Estimates from a network trained on simulations for materials that may not exist.

CsGaAs₂Se₆ (I4/mcm, #140) was studied in ML-r2SCAN+rVV10, where its 13 component of the elastic stiffness tensor in Voigt notation equals 6 GPa. CoGa₄B₂O₁₀ (P2₁/c, #14) (absolute temperature 300 K) was studied in ML-r2SCAN+U, where its phonon thermal diffusivity equals 2.3 mm²/s.